Surrogate-model predictions for real and hypothetical materials:

Crystal & Functional & Remark & Adhesion energy W_ad (capped at twice the metal's surface energy) [J/m^2] \\
\hline
CuAu(101) on Ti₂N(101) & ML-r2SCAN+rVV10 & this method failed a lab check & 2.75 \\